Machine-learning estimates, not calculations

| formula | theory | work of separation [J/m²] |
|---|---|---|
| PrMg(100)/Ta2B(001) | surrogate r2SCAN+rVV10 | 3.16 |